At the ML-DFT-r2SCAN level, NbFeTm (Pnma) shows a Debye temperature of the mean phonon frequency of 278 K.
According to ML-DFT-r2SCAN, Bi3LaTe6 (Pnnm) has a Debye temperature of the mean phonon frequency of 160 K.
According to ML-r2SCAN+U, Na2CrFe2NiF13 (P-421m) has a Debye temperature of the mean phonon frequency of 544 K.
At the ML-DFT-r2SCAN level, SiGeSe (P4/nmm) shows a Debye temperature of the mean phonon frequency of 397 K.
According to ML-DFT-r2SCAN, Ba2YCuO6 (Fm-3m) has a Debye temperature of the mean phonon frequency of 560 K.
At the ML-r2SCAN+rVV10 level, Ni6Sn12Te9P4 (F-43m) shows a Debye temperature of the mean phonon frequency of 275 K.
According to ML-DFT-r2SCAN, Mn3Be2Cd2Ge4As10 (Pm) has a Debye temperature of the mean phonon frequency of 359 K.
At the ML-DFT-r2SCAN level, BaIn4Se7 (P-1) shows a Debye temperature of the mean phonon frequency of 234 K.
According to ML-r2SCAN+rVV10, BaSb2F12 (Pnnm) has a Debye temperature of the mean phonon frequency of 571 K.
According to ML-DFT-r2SCAN, YO2 (C2/m) has a Debye temperature of the mean phonon frequency of 664 K.
At the ML-r2SCAN+U level, Cd2F7 (C2/c) shows a Debye temperature of the mean phonon frequency of 428 K.
According to ML-r2SCAN+rVV10, Ca(H2PO2)2 (C2/c) has a Debye temperature of the mean phonon frequency of 1463 K.
According to ML-DFT-r2SCAN, CaTaO2N (Pmc21) has a Debye temperature of the mean phonon frequency of 663 K.
According to ML-DFT-r2SCAN, K2CuPtO4 (P-1) has a Debye temperature of the mean phonon frequency of 574 K.
At the ML-DFT-r2SCAN level, Ba3SrO4 (Cmmm) shows a Debye temperature of the mean phonon frequency of 325 K.
According to ML-r2SCAN+U, CaCo(PO4)2 (R-3) has a Debye temperature of the mean phonon frequency of 927 K.
At the ML-DFT-r2SCAN level, BaSi3RuAu2O3 (P21/c) shows a Debye temperature of the mean phonon frequency of 582 K.
According to ML-r2SCAN+rVV10, Ag2TeSe2 (Cmc21) has a Debye temperature of the mean phonon frequency of 193 K.
At the ML-DFT-r2SCAN level, LaF3 (Cmcm) shows a Debye temperature of the mean phonon frequency of 447 K.
At the ML-r2SCAN+U level, Hf2TiO5 (P21/c) shows a Debye temperature of the mean phonon frequency of 676 K.
At the ML-DFT-r2SCAN level, MgPdCuAg (C2) shows a Debye temperature of the mean phonon frequency of 294 K.
According to ML-DFT-r2SCAN, W3Ge2 (I4/mmm) has a Debye temperature of the mean phonon frequency of 314 K.
According to ML-DFT-r2SCAN, ZnRuS4 (P21/c) has a Debye temperature of the mean phonon frequency of 492 K.
According to ML-r2SCAN+rVV10, ordered Hg0.75Mg0.25Te (I-42m) has a Debye temperature of the mean phonon frequency of 197 K.
At the ML-r2SCAN+rVV10 level, BaSe (Fm-3m) shows a Debye temperature of the mean phonon frequency of 186 K.
At the ML-DFT-r2SCAN level, LuWO4Br (P-1) shows a Debye temperature of the mean phonon frequency of 620 K.
At the ML-DFT-r2SCAN level, Ca3Y2Ga2Si3 (P6322) shows a Debye temperature of the mean phonon frequency of 337 K.
According to ML-DFT-r2SCAN, Se2P2S7 (C2) has a Debye temperature of the mean phonon frequency of 473 K.
At the ML-DFT-r2SCAN level, SnP2O4 (P21/c) shows a Debye temperature of the mean phonon frequency of 850 K.
According to ML-DFT-r2SCAN, CuRuSi (Pnma) has a Debye temperature of the mean phonon frequency of 432 K.
According to ML-r2SCAN+rVV10, Cs6Mg2Pb2I7Br7 (Ama2) has a Debye temperature of the mean phonon frequency of 157 K.
According to ML-DFT-r2SCAN, FeCu3Ir (P21/m) has a Debye temperature of the mean phonon frequency of 323 K.